# Machine-learning estimates for possibly hypothetical materials (not calculations)

YKSiS<sub>4</sub> (P2<sub>1</sub>, No. 4), substitutional P impurity at the S site | ML-r2SCAN+rVV10, against HSE06's band edges | defect's deepest level, from the nearer band edge 1.69 eV
strontium calcium oxide SrCa<sub>2</sub>O<sub>3</sub> (P-3m1, No. 164), H interstitial defect | ML-r2SCAN, against HSE06's band edges | defect's deepest level, from the nearer band edge 1.49 eV
NaGeB<sub>3</sub>O<sub>7</sub> (Pna2<sub>1</sub>, No. 33), substitutional Fe impurity at the Ge site | ML-r2SCAN, against HSE06's band edges | defect's deepest level, from the nearer band edge 3.12 eV
calcium gallium oxide Ca<sub>3</sub>Ga<sub>4</sub>O<sub>9</sub> (Cmm2, No. 35), Ag interstitial defect | ML-r2SCAN, against HSE06's band edges | defect's deepest level, from the nearer band edge 0.85 eV
beryllium telluride BeTe (P6<sub>3</sub>mc, No. 186), substitutional Sb impurity at the Te site | ML-r2SCAN+rVV10, against HSE06's band edges | defect's deepest level, from the nearer band edge 0.378 eV
AlSbO<sub>4</sub> (P2/c, No. 13), F interstitial defect | ML-r2SCAN, against HSE06's band edges | defect's deepest level, from the nearer band edge 1.85 eV
Co<sub>2</sub>Be<sub>2</sub>Ge<sub>5</sub>O<sub>14</sub> (P-31m, No. 162), Co-on-Ge antisite | ML-r2SCAN, against HSE06's band edges | defect's deepest level, from the nearer band edge 1.87 eV
YSc3O6 (P21/m), interstitial N | ML-r2SCAN, against HSE06's band edges | defect's deepest level, from the nearer band edge 2.00 eV